Estimates for ideal, clean interfaces

formula & theory & remark & work of separation [J/m²] \\
\hline
P63/mmc AlTi4N3(0001) on P4/mmm CuAu(110) & ML-estimated r2SCAN+rVV10 & - & 4.42 \\
R-3m PtCoO2(01-12) on I4/mmm VNi3(112) & ML-estimated r2SCAN+rVV10 & - & 3.27 \\
cubic CaS(100)/tetragonal CdSiAs$_2$(110) junction & ML-estimated r2SCAN+rVV10 & - & 0.53 \\
hexagonal YCuO$_2$(11$\bar{2}$2)/tetragonal LaOBr(001) junction & ML-estimated r2SCAN+rVV10 & - & 0.66 \\
β-W(111)/monoclinic V$_2$O$_5$(001) junction & ML-estimated r2SCAN+rVV10 & this method failed a lab check: work of separation & 3.3 \\
perovskite YScO$_3$(001)/mullite-type Bi$_2$Al$_4$O$_9$(010) junction & ML-estimated r2SCAN+rVV10 & - & 0.63 \\
fcc Cu(100)/orthorhombic La$_3$TaO$_7$(001) junction & ML-estimated r2SCAN+rVV10 & this method failed a lab check: work of separation & 1.07 \\
orthorhombic AgCuS(010)/tetragonal BaCu$_2$O$_2$(001) junction & ML-estimated r2SCAN+rVV10 & - & 0.83 \\
rock-salt KI(100)/monoclinic TiS$_3$(001) junction & ML-estimated r2SCAN+rVV10 & - & 0.24 \\
cubic ThN(100)/antiperovskite Na$_3$OCl(100) junction & ML-estimated r2SCAN+rVV10 & this method failed a lab check: work of separation & 1.65 \\
B2 YAg(110)/cubic LaMg(100) junction & ML-estimated r2SCAN+rVV10 & - & 1.59 \\
tetragonal ScVO$_4$(101)/cubic ErAuSn(110) junction & ML-estimated r2SCAN+rVV10 & - & 1.64 \\
tetragonal TiAl$_3$(001)/cubic KTaO$_3$(110) junction & ML-estimated r2SCAN+rVV10 & this method failed a lab check: work of separation & 1.72 \\
antiperovskite Ti$_3$InN(111)/tetragonal Hf$_3$Si$_2$(111) junction & ML-estimated r2SCAN+rVV10 & - & 3.63 \\
fcc Co(110)/tetragonal MnIr(110) junction & ML-estimated r2SCAN+rVV10 & - & 4.57 \\
fcc Co(111)/tetragonal PdS(101) junction & ML-estimated r2SCAN+rVV10 & this method failed a lab check: work of separation & 2.3 \\